Machine-learning estimates, not calculations

gallium nitride (GaN), complex formed by Ga-site Cd and a C interstitial by ML-estimated HSE06 (remark: shallow levels aren't counted) => (+1/0) donor level above the valence band 1.74 eV
3C-silicon carbide, complex formed by C-site Co and Si-site Y by ML-predicted HSE06 (remark: shallow levels aren't counted) => (+1/0) donor level above the valence band 1.14 eV
monoclinic HfO2 (space group P21/c), Se on O's site next to W on Hf's site by ML-HSE06 (remark: shallow levels aren't counted) => (+6/+4) transition level above the valence band 0.8 eV
bixbyite indium oxide (space group Ia-3), complex formed by In on the O site and In-site Zr by ML-estimated HSE06 (remark: shallow levels aren't counted) => (+4/+2) transition level above the valence band 1.47 eV
monoclinic ordered Hf0.5Zr0.5O2 (space group Pc), complex formed by Hf-site Ag and a vacancy on the O sublattice, an ordered alloy by estimated HSE06 (remark: shallow levels aren't counted) => (+2/+1) double donor level above the valence band 0.48 eV
monoclinic zirconia, complex formed by Zr-site Mn and a H interstitial by ML-estimated HSE06 (remark: shallow levels aren't counted) => (-1/-3) transition level above the valence band 4.56 eV
HfSiO4 (space group I41/amd), C on O's site next to Y on Si's site by ML-predicted HSE06 (remark: shallow levels aren't counted) => (+5/+3) transition level above the valence band 2.36 eV
α-quartz silica (space group P3221), complex formed by O-site N and a vacancy on the Si sublattice by ML-estimated HSE06 (remark: shallow levels aren't counted) => acceptor ionization energy (0/-1) 3.77 eV